ML estimates for real and hypothetical materials:

non-crystalline SiO2–Al2O3–TiO2 (60.8 mol% SiO2, 17 mol% Al2O3, 22.2 mol% TiO2); ML-r2SCAN (remark: a learned potential made the glass); static dielectric constant: 6.44
non-crystalline Si0.84Mg0.16O0.67N0.78; ML-r2SCAN (remark: a learned potential made the glass); static dielectric constant: 7.5
non-crystalline In2O3–Al2O3–SnO2 (43.7 mol% In2O3, 34.8 mol% Al2O3, 21.4 mol% SnO2); ML-r2SCAN (remark: a learned potential made the glass); static dielectric constant: 13.1
amorphous Zn81Fe19 oxide; ML-r2SCAN (remark: a learned potential made the glass); static dielectric constant: 12.9
amorphous Sn39P30Ti24Ge7 oxide; ML-r2SCAN (remark: a learned potential made the glass); static dielectric constant: 11.2
non-crystalline HfO2–SiO2–TeO2 (53 mol% HfO2, 26 mol% SiO2, 21 mol% TeO2); ML-r2SCAN (remark: a learned potential made the glass); static dielectric constant: 12.8
non-crystalline GeO2–In2O3 (78 mol% GeO2, 22 mol% In2O3); ML-r2SCAN (remark: a learned potential made the glass); static dielectric constant: 10.5
non-crystalline P2O5–MgO–Ta2O5–Nb2O5 (59.5 mol% P2O5, 27.6 mol% MgO, 9.5 mol% Ta2O5, 3.4 mol% Nb2O5); ML-r2SCAN (remark: a learned potential made the glass); static dielectric constant: 6.68
amorphous Hf53Si36Zr11 oxynitride with 35% N; ML-r2SCAN (remark: a learned potential made the glass); static dielectric constant: 16.3
non-crystalline GeO2–ZnO–SnO2–Ga2O3 (49.2 mol% GeO2, 21.9 mol% ZnO, 19.7 mol% SnO2, 9.3 mol% Ga2O3); ML-r2SCAN (remark: a learned potential made the glass); static dielectric constant: 10.6
amorphous B80Ge20 oxide; ML-r2SCAN (remark: a learned potential made the glass); static dielectric constant: 3.92
amorphous Sb41Ge31Te28; ML-r2SCAN (remark: a learned potential made the glass); static dielectric constant: 38.6
non-crystalline Si0.54Y0.4Al0.06O1.4N0.25; ML-r2SCAN (remark: a learned potential made the glass); static dielectric constant: 10.7
non-crystalline Ga2O3–ZrO2 (85.2 mol% Ga2O3, 14.8 mol% ZrO2); ML-r2SCAN (remark: a learned potential made the glass); static dielectric constant: 12.1
amorphous Sn83Sb10Zn7 oxide; ML-r2SCAN (remark: a learned potential made the glass); static dielectric constant: 14.7
a-Zr63Sb37 (at.%); ML-r2SCAN (remark: a learned potential made the glass); static dielectric constant: 18.8
non-crystalline La2O3–TiO2–Al2O3 (40.6 mol% La2O3, 43.8 mol% TiO2, 15.6 mol% Al2O3); ML-r2SCAN (remark: a learned potential made the glass); static dielectric constant: 21.2
non-crystalline La88N12 (at.%, 2.416 g/cm3); ML-r2SCAN (remark: a learned potential made the glass); static dielectric constant: 18.0
non-crystalline Ti0.46Si0.39La0.15O0.63N0.87; ML-r2SCAN (remark: a learned potential made the glass); static dielectric constant: 21.1
non-crystalline Ge5As6Te11Se78 (at.%); ML-r2SCAN (remark: a learned potential made the glass); static dielectric constant: 11.2
non-crystalline La2O3–SiO2 (69.5 mol% La2O3, 30.5 mol% SiO2); ML-r2SCAN (remark: a learned potential made the glass); static dielectric constant: 22.6
non-crystalline Zr15Al11Sb33S41 (at.%); ML-r2SCAN (remark: a learned potential made the glass); static dielectric constant: 23.7
non-crystalline Sb82Se18 (at.%); ML-r2SCAN (remark: a learned potential made the glass); static dielectric constant: 41.8
non-crystalline Sb55Se45 (at.%); ML-r2SCAN (remark: a learned potential made the glass); static dielectric constant: 34.4